Estimated by a model fitted to DFT

When cubic LaNi$_{2}$(111)/fcc Al(111) is calculated with ML-estimated r²SCAN+rVV10, the work of separation is 2.56 J/m².

When hexagonal AuSn(10-11)/monoclinic TaSe$_{3}$(001) is calculated with ML-estimated r²SCAN+rVV10, the work of separation is 0.78 J/m².

We ran ML-estimated r²SCAN+rVV10 on fcc Au(100)/foordite SnNb$_{2}$O$_{6}$(100) (remark: this method failed a lab check: work of separation) and found that its work of separation is 0.82 J/m².

We ran ML-estimated r²SCAN+rVV10 on Pbca PdSe2(001) on I4/mcm Ba3TiS5(001) and found that its work of separation is 0.7 J/m².

When A15 Nb$_{3}$Te(111)/rhombohedral Sb$_{2}$Te$_{3}$(0001) is calculated with ML-estimated r²SCAN+rVV10 (remark: this method failed a lab check: work of separation), the work of separation is 2.29 J/m².

When cubic CoAl(110)/monoclinic As$_{2}$Se$_{3}$(010) is calculated with ML-estimated r²SCAN+rVV10 (remark: this method failed a lab check: work of separation), the work of separation is 1.57 J/m².

When rhombohedral Sb$_{2}$Te$_{3}$(0001)/monoclinic As$_{2}$S$_{3}$(010) is calculated with ML-estimated r²SCAN+rVV10, the work of separation is 0.24 J/m².

When β-WP$_{2}$(010)/hexagonal NbSi$_{2}$(10-11) is calculated with ML-estimated r²SCAN+rVV10, the work of separation is 2.16 J/m².

We ran ML-estimated r²SCAN+rVV10 on I-42m Ag2ZnSnS4(001) on Fdd2 Sr3As4(010) and found that its work of separation is 0.84 J/m².

When cubic ScB$_{12}$(111)/C15 YNi$_{2}$(111) is calculated with ML-estimated r²SCAN+rVV10, the work of separation is 5.23 J/m².

We ran ML-estimated r²SCAN+rVV10 on I41md NbP(101) on P63/mmc Mo2GaC(10-10) and found that its work of separation is 2.46 J/m².

When antiperovskite Ti$_{3}$InN(111)/hexagonal AlN(0001)B is calculated with ML-estimated r²SCAN+rVV10 (remark: this method failed a lab check: work of separation), the work of separation is 3.5 J/m².

We ran ML-estimated r²SCAN+rVV10 on tetragonal CuAu(110)/rutile RuO$_{2}$(110) and found that its work of separation is 1.59 J/m².

We ran ML-estimated r²SCAN+rVV10 on cubic ThN(100)/rhombohedral HgIn(01-12) and found that its work of separation is 1.66 J/m².

When hexagonal Hf(0001)/trigonal SrZn$_{2}$As$_{2}$(10-11) is calculated with ML-estimated r²SCAN+rVV10 (remark: this method failed a lab check: work of separation), the work of separation is 1.85 J/m².

When A15 Nb$_{3}$Te(100)/c-BN(110) is calculated with ML-estimated r²SCAN+rVV10 (remark: this method failed a lab check: work of separation), the work of separation is 2.05 J/m².

We ran ML-estimated r²SCAN+rVV10 on cubic CdS(111)A/hexagonal LaSeF(0001) and found that its work of separation is 0.96 J/m².

We ran ML-estimated r²SCAN+rVV10 on fcc Pt(100)/trigonal Ag$_{2}$F(01-11) and found that its work of separation is 2.3 J/m².

When orthorhombic Bi$_{2}$S$_{3}$(100)/rhombohedral NaLuS$_{2}$(10-14) is calculated with ML-estimated r²SCAN+rVV10, the work of separation is 0.44 J/m².

When Pm-3m HfIr3(100) on I41md NbP(103) is calculated with ML-estimated r²SCAN+rVV10, the work of separation is 4.72 J/m².

We ran ML-estimated r²SCAN+rVV10 on I4/mcm Hf2Si(211) on Fm-3m LaBi(100) and found that its work of separation is 1.78 J/m².

When B2 PrMg(111)/fcc Cu(111) is calculated with ML-estimated r²SCAN+rVV10, the work of separation is 2.25 J/m².

When R-3m RbSmSe2(0001) on P-3m1 CaZn2As2(0001) is calculated with ML-estimated r²SCAN+rVV10, the work of separation is 0.33 J/m².

When orthorhombic AuSn$_{4}$(001)/orthorhombic Nb$_{3}$B$_{4}$(001) is calculated with ML-estimated r²SCAN+rVV10, the work of separation is 2.67 J/m².

When orthorhombic NiGe(101)/tetragonal YB$_{4}$(100) is calculated with ML-estimated r²SCAN+rVV10, the work of separation is 2.79 J/m².

When cubic Mg$_{3}$NF$_{3}$(100)/cubic LiCl(100) is calculated with ML-estimated r²SCAN+rVV10, the work of separation is 0.41 J/m².

When R-3m KErS2(0001) on R-3 CrI3(0001) is calculated with ML-estimated r²SCAN+rVV10, the work of separation is 0.26 J/m².

When cubic Ir(111)/orthorhombic K$_{2}$PtS$_{2}$(001) is calculated with ML-estimated r²SCAN+rVV10 (remark: this method failed a lab check: work of separation), the work of separation is 0.69 J/m².

When fcc Pb(110)/half-Heusler NbFeSb(110) is calculated with ML-estimated r²SCAN+rVV10 (remark: this method failed a lab check: work of separation), the work of separation is 1.68 J/m².

When cubic TiW(111) [bcc (111)]/chalcopyrite CaGeN$_{2}$(001) is calculated with ML-estimated r²SCAN+rVV10 (remark: this method failed a lab check: work of separation), the work of separation is 4.22 J/m².

We ran ML-estimated r²SCAN+rVV10 on oP$_{10}$-CrB$_{4}$(101)/cubic SrTiO$_{3}$(100) (remark: this method failed a lab check: work of separation) and found that its work of separation is 1.72 J/m².

When Fm-3m Ac(100) on Pm-3m TbHg(100) is calculated with ML-estimated r²SCAN+rVV10, the work of separation is 2.05 J/m².